La2MgPd3Si4 (No. 115) | ML-r2SCAN meta-GGA | solar absorptance of an opaque sample 45 %
Mo5W2C7 (No. 65) | ML-r2SCAN meta-GGA | reflection dip wavelength λ_dip 467 nm